Co2 Cu1 V3 in P4/mmm, #123, (101) slab by ML-DFT (r2SCAN) → E_vac − E_F 4.06 eV
monolayer HfS2 on VN(100) by ML-r2SCAN+rVV10 → unrelaxed work of adhesion 0.75 J m-2
ZrO2–largely disordered Tl3Nb interface, interfacial oxygen 7 nm⁻² by ML-DFT (r2SCAN) (remark: a learned potential made the glass; this method failed a lab check) → metal gate effective work function 4.59 eV
Ni4 O8 Y1 Zr1 in P4/mmm, #123 by ML-r2SCAN+U → estimated band gap E_g 0.00 eV
cuprite Cu2O(111) with a cubic V3Si(100) overlayer by ML-r2SCAN+rVV10 with HSE06 band edges (remark: this method failed a lab check) → Schottky barrier Φ_n 0.76 eV
amorphous Zr0.77La0.23O1.885 by ML-r2SCAN+rVV10 (remark: a learned potential made the glass) → E-modulus 122 GPa
film of β-Zr2N2S(0001) on marcasite-type NiSb2(101) by ML-r2SCAN+rVV10 (remark: this method failed a lab check) → work per unit area to separate the interface into two free surfaces 0.66 J m-2
ordered W0.5Mo0.5Ni7 in P4/mmm, #123, (113) slab by ML-DFT (r2SCAN) → surface energy 2.44 J m-2
La1 Na1 O6 Se1 Sr1 in F-43m, #216, absolute temperature 300 K by ML-DFT (r2SCAN) → phonon thermal conductivity of the isotopically pure crystal 2.26 W/(m K)
Cd1 Hf2 O5 in Cc, #9 by ML-DFT (r2SCAN) → static dielectric constant ε_0 21.8
F6 Hf1 Pd1 in R-3, #148 by ML-r2SCAN+rVV10, averaged at 300 K → average hole effective mass 16.9 m₀
niobium in gold at 400 K by ML-DFT (r2SCAN) → free energy of solute segregation to grain boundaries -0.22 eV